Neural-network predictions

We ran ML-r2SCAN on Hf3CTe3 (P2_1/m, monoclinic) and found that its Young's modulus E is 96 GPa. We ran ML-r2SCAN+rVV10 on AgMg2ScSe2S2 (Cm) and found that its Young's modulus E is 52 GPa.